crystal & functional & remark & n (λ = 633 nm) \\
\hline
amorphous (SiO2)0.51(Ta2O5)0.216(Na2O)0.092(MgO)0.183 & ML-r2SCAN with HSE06's shift & a learned potential made the glass; this method failed a lab check & 1.734 \\